Estimated by a model fitted to DFT

- ThSe(100) on Ni3Se2(10-11): ML-r²SCAN+rVV10 work of separation W_sep 2 J m-2
- PtGe(001) on SrTiN2(001): ML-r²SCAN+rVV10 (remark: this method failed a lab check: work of separation) work of separation W_sep 1.42 J m-2
- Y2BiO2(001) on Bi(0001): ML-r²SCAN+rVV10 work of separation W_sep 1.5 J m-2
- Rh(111) on ScPt3(111): ML-r²SCAN+rVV10 work of separation W_sep 4.22 J m-2
- Nb2Se3(10-1) on TaSb2(10-1): ML-r²SCAN+rVV10 work of separation W_sep 0.43 J m-2
- I4/mmm NbGa3(001) on I4/mcm TlInSe2(211): ML-r²SCAN+rVV10 (remark: this method failed a lab check: work of separation) work of separation W_sep 1.09 J m-2
- P21212 Pd7Se4(100) on P-3m1 Ti2O(0001): ML-r²SCAN+rVV10 work of separation W_sep 4.3 J m-2
- TaP(103) on MoSe2(0001): ML-r²SCAN+rVV10 (remark: this method failed a lab check: work of separation) work of separation W_sep 0.35 J m-2
- NdSe(100) on ThS2(100): ML-r²SCAN+rVV10 (remark: this method failed a lab check: work of separation) work of separation W_sep 1.21 J m-2
- Fm-3m InTe(111) on P63mc MoN(11-20): ML-r²SCAN+rVV10 work of separation W_sep 1.75 J m-2
- Fm-3m DyH2(110) on Fm-3m LiH(100): ML-r²SCAN+rVV10 (remark: this method failed a lab check: work of separation) work of separation W_sep 0.62 J m-2
- TiSi2(111) (Fddd) on PdCoO2(0001): ML-r²SCAN+rVV10 work of separation W_sep 4.78 J m-2
- P4/mmm NbRu(101) on P4/nmm BaHI(001): ML-r²SCAN+rVV10 (remark: this method failed a lab check: work of separation) work of separation W_sep 0.83 J m-2
- Rh(001)/fluorite-structured SrF2(111) interface: ML-r²SCAN+rVV10 (remark: this method failed a lab check: a work of adhesion's change between two substrates) work of separation W_sep 0.68 J m-2
- Al(110) on Ti3AlN(100): ML-r²SCAN+rVV10 work of separation W_sep 2.22 J m-2
- Fm-3m Ag(110) on I41/amd ThCl4(100): ML-r²SCAN+rVV10 (remark: this method failed a lab check: work of separation) work of separation W_sep 0.27 J m-2
- Bi2Al4O9(010) on Cu3TaSe4(110): ML-r²SCAN+rVV10 work of separation W_sep 0.84 J m-2
- Pb(111)/S-terminated 211 MAX-structured Ti2SC(0001) interface: ML-r²SCAN+rVV10 (remark: this method has passed no lab check, and failed one on pairs that react) work of separation W_sep 0.93 J m-2
- P-3m1 PtSe2(0001) on Pnma SrZnO2(101): ML-r²SCAN+rVV10 (remark: this method failed a lab check: work of separation) work of separation W_sep 0.54 J m-2
- Zr5Te4(110) on LaRu2(100): ML-r²SCAN+rVV10 work of separation W_sep 1.85 J m-2
- ScPt3(100) on LaSeF(10-12): ML-r²SCAN+rVV10 (remark: this method failed a lab check: work of separation) work of separation W_sep 1.68 J m-2
- Cmcm TiSi2(021) on Im-3m W(110): ML-r²SCAN+rVV10 work of separation W_sep 4.3 J m-2
- NiS(02-21) on PtAs2(110): ML-r²SCAN+rVV10 (remark: this method failed a lab check: work of separation) work of separation W_sep 1.5 J m-2
- TaSb2(20-1) on MgF2(100): ML-r²SCAN+rVV10 (remark: this method failed a lab check: work of separation) work of separation W_sep 0.23 J m-2